In place of calculations or measurements, all entries below give a machine-learned model's estimate of what the named method would yield. Some random noise has been added.

System: interstitial tantalum adjacent to a substitutional lanthanum dopant in diamond-cubic germanium; functional: ML-predicted HSE06; binding energy E_b for neutral pair from neutral constituents (positive if bound): 2.0 eV.
As for a nearest-neighbor V_Sn–Pt_Sn pair in α-SnO, the E_bind (neutral pair from neutral constituents, energy cost of separating the pair) with ML-predicted HSE06 comes out at 0.0 eV.
With exchange and correlation described by ML-predicted r2SCAN, the energy of segregation (dopant at the optimal interface site minus dopant in the semiconductor) for the Ir₂Si/Si(111) heterointerface hosting substitutional P (remark: an idealized interface) is -0.9 eV.
As for a complex of the Au interstitial and Si-site Nb (Au_i–Nb_Si) in zinc-blende SiGe (an ordered alloy), the pairing energy for neutral defects (energy released on pairing) with ML-predicted HSE06 comes out at 1.4 eV.
This section concerns a vacancy with two Be and two Zn on neighbouring lattice sites in diamond-cubic germanium (Fd-3m), whose overall cluster binding energy (all species neutral, positive when more stable than the fully separated parts) in ML-predicted HSE06 is about 3.3 eV.
The ML-predicted HSE06 functional places the pair binding energy for neutral pair from neutral constituents (energy released on pairing) for substitutional gold complexed with substitutional carbon in Ge at 0.2 eV.
For one Be atom in place of a host Ge atom at the plane of contact between Ni₃Ge (Cu3Au type) and Ge(001) (remark: an idealized interface), we find the ML-predicted r2SCAN segregation energy (energy change on moving the dopant from inside the semiconductor to its most stable interface site) to be -1.31 eV.
System: an interface holding Cl at a dose of 7.5e14 cm^-2 between Cu(111) and ZrC(001) (remark: not checked against measurements); functional: ML-predicted r2SCAN; interfacial work of separation: 0.7 J/m^2.
The ML-predicted HSE06 value of the pair binding energy for neutral defects (energy released on pairing) for a complex of H at an interstitial site and Hf-site Ru in ferroelectric orthorhombic hafnia is 4.74 eV.
For a complex of a H interstitial and Ba on the Si site in zincblende Si0.5Ge0.5 (No. 216, an ordered alloy), ML-predicted HSE06 gives the complex binding energy (neutral defects, energy released on pairing) as 2.4 eV.
Density functional theory with ML-predicted HSE06 puts the complex binding energy (energy cost of separating the pair) for neutral defects for a sodium interstitial defect paired with a platinum interstitial defect in ceria (cerium dioxide) at 1.5 eV.
The ML-predicted r2SCAN number for the relaxed separation work of a film of Al₃Sc(111) on WSi-terminated W₅Si₃(110) with a sheet density of 1.3e15 F atoms per cm² at the interface (remark: not checked against measurements) is 0.7 J/m^2.
The ML-predicted HSE06 data give the complex binding energy (neutral defects, positive means attraction) for Bi on Ge's site next to S on Ge's site in zinc-blende SiGe (F-43m, an ordered alloy) as about 0.1 eV.
The ML-predicted HSE06 number for the binding energy of the complex (positive = bound) for neutral pair from neutral constituents of a vacancy of Ti next to interstitial Ag in anatase TiO2 (I41/amd) is 5.5 eV.
